| formula | symmetry | functional | r2SCAN-calculated gap in the absence of spin-orbit effects [eV] |
|---|---|---|---|
| PRb2Tl | Imm2 | ML-DFT-r2SCAN | 0.53 |
| Ca3PbSe4 | Pmmm | ML-DFT-r2SCAN | 2.11 |
| B6Br2CdH6N4 | Pa-3 | ML-DFT-r2SCAN | 4.31 |
| Ge2Mg3PuSe7 | P-1 | ML-DFT-r2SCAN | 0.49 |
| C15H15FN4O2S2 | P1 | ML-DFT-r2SCAN | 2.72 |
| tuite (TCP) | - | ML-DFT-r2SCAN | 6.31 |
| CuRb2S4Ta | Fddd | ML-DFT-r2SCAN | 2.62 |
| Na2BeB13H17 | Fm-3 | ML-DFT-r2SCAN | 6.06 |
| GeSiS3 | Pnma | ML-DFT-r2SCAN | 1.81 |
| SrO2 (strontium peroxide) | C2/c | ML-DFT-r2SCAN | 3.79 |
| As6Ba5Ge2 | C2/c | ML-DFT-r2SCAN | 0.52 |
| C28H22Cl2Ag4O8Mn2 | P-1 | ML-DFT-r2SCAN | 2.59 |
| Tl8Te3O9 | Cm | ML-DFT-r2SCAN | 1.78 |
| As2LaNaO7 | Imma | ML-DFT-r2SCAN | 2.83 |
| Rb3MoPtS6F | P-1 | ML-DFT-r2SCAN | 1.35 |
| RuSSe | Pmn2_1 | ML-DFT-r2SCAN | 0.69 |
| Ag2Se3Zr | P31c | ML-DFT-r2SCAN | 1.08 |
| Cu2F8GdK | I422 | ML-DFT-r2SCAN | 2.34 |
| C14H9IN2 | Cm | ML-DFT-r2SCAN | 2.27 |
| AgO5PSn | C2/c | ML-DFT-r2SCAN | 1.92 |
| BF3 (trifluoroborane) | Pm-3m | ML-DFT-r2SCAN | 8.33 |
| AgF4La | Immm | ML-DFT-r2SCAN | 3.04 |
| AcCl6CsPb | P-31c | ML-DFT-r2SCAN | 5.02 |
| Y2O2Se | P-3m1 | ML-DFT-r2SCAN | 2.55 |